ML estimates for known or invented materials (not simulated directly)

Y<sub>4</sub>AsTeSe<sub>2</sub> [P2/m]; ML-r²SCAN+rVV10; ε″ (interband, 1.25 eV): 7.8
La<sub>2</sub>Te<sub>3</sub> [Immm]; ML-hybrid DFT (HSE06); predicted direct gap E<sub>g</sub>^dir: 1.68 eV
Cs<sub>2</sub>Te<sub>3</sub>O<sub>4</sub> [Ama2]; ML-r²SCAN and r²SCAN+rVV10; ω<sub>LO</sub>,max: 715 1/cm
V<sub>3</sub>OF<sub>11</sub> [P-1]; ML-hybrid DFT (HSE06); birefringence: 0.102
Y6PoO12 [R-3], at 300 K; ML-DFT (r2SCAN); isochoric heat capacity Cv: 2.38 MJ/(m³ K)
TaCu2S2O11 [P21]; ML-r²SCAN+U+rVV10; energy gain of the FM state over the most stable alternative spin configuration: -9 meV per magnetic atom
CaMgBiI [R-3m]; ML-r²SCAN+rVV10; predicted direct gap E<sub>g</sub>^dir: 1.93 eV
ZnIrGe [P-3m1]; ML-DFT (r2SCAN); electron spin polarisation at ε<sub>F</sub>: 5 %
Ti2HfMo3 [P-1]; ML-DFT (r2SCAN); RMS Fermi velocity: 2.95 ×10⁵ m/s
ordered Ba<sub>0.5</sub>Sr<sub>0.5</sub>MoO<sub>4</sub> [I-4m2]; ML-DFT (r2SCAN); inverse volume compressibility: 56 GPa
Hf5Mg5Sc2Ru8 [R-3m]; ML-DFT (r2SCAN); cell volume per atom: 17.6 Å³/atom
Cs<sub>5</sub>La<sub>4</sub>Ag<sub>2</sub>Sb<sub>3</sub>Se<sub>17</sub> [P2<sub>1</sub>], Va<sub>Se</sub><sup>0</sup>; ML-r²SCAN+rVV10; change in net spin moment caused by a single vacancy: 0.001 μB